Estimates from a network trained on simulations.

Task: estimate the ML-r²SCAN+rVV10 result for melt-quenched amorphous HfO2–La2O3–ZrO2 (71.7 mol% HfO2, 15.6 mol% La2O3, 12.7 mol% ZrO2) (remark: a learned potential made the glass).
Answer: formation energy per atom -3.76 eV per atom

Q: What does ML-DFT (r2SCAN) give for the sodium zirconium tantalum nitride Na3Zr2TaN6 in C2/m?
A: The ΔE_f is -1.12 eV per atom.